## Ta9BP2C6 (R3m)
ML-r2SCAN results
phonon-limited resistivity at 300 K: 45.0 μΩ cm

## cubic Rb<sub>2</sub>Dy (#227)
ML-r2SCAN results
phonon-limited resistivity at 300 K: 37.0 μΩ cm